Neural-network predictions for real and hypothetical materials:

## PdCo₅Se₈ (#5)
ML-r²SCAN results
vibrational zero-point energy: 32.8 meV/atom

## Ca₈P₅Br (#82)
ML-r²SCAN results
vibrational zero-point energy: 33.8 meV/atom

## Ag₃Sc₆TmO₁₂ (#2)
ML-r²SCAN results
vibrational zero-point energy: 60.9 meV/atom

## Ti3SnIr2O12 (P21/c)
ML-r²SCAN+U results
vibrational zero-point energy: 71.4 meV/atom

## Sn₂Ag₂In₃ScSe₁₁ (#35)
ML-r²SCAN+rVV10 results
vibrational zero-point energy: 24.6 meV/atom

## Sr₃Ge₃Si (#12)
ML-r²SCAN results
vibrational zero-point energy: 26.2 meV/atom

## Sr-celsian (Al₂SrSi₂O₈) (#15)
ML-r²SCAN results
vibrational zero-point energy: 91 meV/atom

## EuLi₄N₂ (#141)
ML-r²SCAN results
vibrational zero-point energy: 65.9 meV/atom

## Ca3Hf3ZnO10 (R-3)
ML-r²SCAN results
vibrational zero-point energy: 59.3 meV/atom

## LiInSiSe4 (I-4)
ML-r²SCAN+rVV10 results
vibrational zero-point energy: 36.0 meV/atom

## PtPd₃In₄O₁₆ (#14)
ML-r²SCAN results
vibrational zero-point energy: 69.3 meV/atom

## GaLi₃N₂ (#14)
ML-r²SCAN results
vibrational zero-point energy: 77 meV/atom